Estimates from a network trained on simulations:

formula  space group  system  theory  remark  ε(0/1-) − E_v [eV]
Ag2BePbSe4 (silver beryllium lead selenide)  #82  V_Ag center  ML-r2SCAN with HSE06 band edges  further charges may be stable  0.04
Cu2PbSiS4  #31  V_Cu center  ML-r2SCAN with HSE06 band edges  further charges may be stable  0.03
SeSi2  #14  O_Si center  ML-DD-RSH-CAM  further charges may be stable  0.94
Ag3NbS4 (silver niobium sulfide)  #215  N_S center  ML-r2SCAN+rVV10 with HSE06 band edges  further charges may be stable  0.76
Ag3NSeO3  #161  V_N center  ML-DD-RSH-CAM  further charges may be stable  1.97
CsAs2Se3  #62  Cl_Se center  ML-DD-RSH-CAM  further charges may be stable  1.55
CdGaAsSe  #160  As_Se center  ML-DD-RSH-CAM  further charges may be stable  0.34
Na4CdOF4  #123  In_Cd center  ML-DFT-HSE06  further charges may be stable  2.44
SiC  #216  Al_C center  ML-DFT-HSE06  further charges may be stable  1.91
Ag3NbSe2S2  #35  V_Se center  ML-DD-RSH-CAM  further charges may be stable  2.70
SrLaMgSbO6  #4  Mg_O center  ML-DD-RSH-CAM  further charges may be stable  5.51
YTaO4 (yttrium tantalum oxide)  #141  O_i center  ML-r2SCAN with HSE06 band edges  further charges may be stable  2.63
Ba2RhNbO6 (barium rhodium niobium oxide)  #87  Rh_Ba center  ML-DFT-HSE06  further charges may be stable  1.89
CaAl2O4  P21/m  In on Ca's site  ML-DD-RSH-CAM  further charges may be stable  5.87
Lu2SiO5  P21/c  Zr on Lu's site  ML-DFT-HSE06  further charges may be stable  6.10
Li2MoO4  Fddd  Li vacancy  ML-DFT-HSE06  further charges may be stable  1.01